crystal & space group & theory & effective mass of a hole (m*h) [m₀] \\
\hline
C4H3FClN3 & Cc, monoclinic & ML-r²SCAN+rVV10 & 8.0 \\